Zn2ZrGeN4 (space group P21/c, No. 14), (110) surface plane by ML-r2SCAN => ionization energy 5.03 eV
strontium beryllium oxide Sr2BeO3 (space group Cmce, No. 64) by ML-HSE06 => predicted band gap 5.47 eV
Ni3Mn2O7 (space group Cmc21), (100) surface, from the bulk band edges by ML-r²SCAN+U => ionization energy 5.85 eV
1L PtS2 supported on TaC(100) by ML-r²SCAN+rVV10 with HSE06 band edges (remark: this method failed a lab check) => electron barrier 0.75 eV
In0.4375Ga0.5625P/In0.4375Al0.5625As heterojunction, pseudomorphic on InP(001) by ML-HSE06 with spin–orbit coupling (remark: this method failed a lab check) => electron barrier from the first layer into the second 0.12 eV
LaGaO3/NaSbO3 heterojunction, pseudomorphic on LaScO3(001) by an ML model of a dielectric-dependent hybrid with spin–orbit coupling (remark: this method failed a lab check) => electron barrier from the first layer into the second -3.12 eV
AlAs/In0.875Al0.125P on In0.875Al0.125P(001) by ML-HSE06 with spin–orbit coupling (remark: this method failed a lab check) => hole barrier from the first layer into the second 0.10 eV
P4/mmm TiAlN2(001) [rock salt (100)] on Fm-3m PbS(100) by ML-r²SCAN+rVV10 (remark: this method failed a lab check) => work of separation 1.36 J/m²
omega-phase titanium, single gallium impurity atom by ML-r2SCAN => heat of solution from its element -1.08 eV
GdTi3Si2N5O6 (space group P-1, No. 2) by ML-r²SCAN+U => shear modulus 78 GPa
samarium platinum aluminum germanide Sm3Pt2AlGe2 (space group Cmcm, No. 63) by ML-r2SCAN => bulk modulus 101 GPa
BaSrGeSe4 (space group P21/m, No. 11) by ML-r²SCAN+rVV10 => shear modulus 14.5 GPa
spodumene (LiAlSi2O6), Mg interstitial (Mg_i), Δμ at the growth limit of lowest defect ΔHf by ML-r²SCAN with HSE06 band edges (remark: further charges may be stable) => formation energy with Fermi level in mid gap 1.71 eV
carbon (space group P63/mmc, No. 194), single iron impurity atom by ML-r2SCAN => heat of solution from its element 5.32 eV
Hg0.5Cd0.5Te/Hg0.375Cd0.625Se0.5625Te0.4375 on GaSb(001) by ML-HSE06 with spin–orbit coupling (remark: this method failed a lab check) => electron barrier from the first layer into the second -0.30 eV
Mg-Ag-In compound MgAg2In3 (space group P-4m2, No. 115) by ML-r2SCAN => formation energy -0.07 eV per atom